Neural-network predictions for known or invented materials:

We ran ML-r²SCAN on Ta₅VCr₂Pt₄Rh₁₀ (space group No. 123) and found that its plasma frequency is 3.41 eV.

We ran ML-HSE06+D3 on B₃P₂N (space group No. 186) and found that its estimated band gap is 1.86 eV.

We ran ML-DD-RSH-CAM with spin-orbit coupling on Cs₂MoC₂O₄S₅ (space group No. 33) and found that its estimated band gap is 4.05 eV.

When calcium cobalt aluminum silicide (CaCo₂AlSi₂) (space group No. 25) is calculated with ML-r²SCAN, the plasma frequency is 3.38 eV.

We ran ML-r2SCAN, quasi-harmonic to first order on lanthanum zirconium nitride (La₂ZrN₃) (space group No. 139) and found that its mean linear thermal expansion at 300 K by r2SCAN is 9.2 10⁻⁶/K.

When a (0 0 1)-oriented surface of Si₁₅Ge₁₂Pt₅ (space group No. 140) is calculated with ML-r²SCAN, the surface energy is 1.08 J/m2.

We ran ML-HSE06 on manganese scandium oxide (Mn₃ScO₆) (space group No. 2) and found that its estimated band gap is 2.46 eV.

We ran ML-HSE06 on TlZn(SO₄)Cl (space group No. 14) and found that its estimated band gap is 5.79 eV.

We ran ML-r2SCAN+rVV10 on monolayer WSSe (Se side down) contacted by IrTe₂ and found that its unrelaxed work of separation is 0.31 J/m².

When Ru3Mo on amorphous HfO2 is calculated with ML-r²SCAN (remark: a learned potential made the glass), the unrelaxed work of separation is 2.21 J/m².

When a Ge/InₓAl₁₋ₓAs (x = 0.5) heterostructure, (001) orientation, at the in-plane lattice constant of GaAs is calculated with ML-HSE06+SOC (remark: this method failed a lab check), the hole barrier from the first layer into the second is 0.69 eV.

We ran ML-r²SCAN on the (001) surface of Ti4PdMgN2 (space group P2/m) and found that its surface energy is 1.40 J/m2.

We ran ML-r2SCAN+rVV10 on N20H20S2 (space group P-1) and found that its mean electron mass is 5.4 m_e.

When barium calcium vanadium oxide (Ba₃CaV₂O₉) (space group No. 194) is calculated with ML-G0W0 with spin-orbit coupling, the estimated band gap is 4.49 eV.

When amorphous Si31Ge5Ga64 is calculated with ML-HSE06 (remark: a learned potential made the glass), the estimated gap without tail states is 1.96 eV.

We ran ML-r2SCAN on a learned potential's paths on Sr migration by the vacancy mechanism in SrPd (space group Pm-3m) (path: the easiest) and found that its migration barrier is 0.56 eV.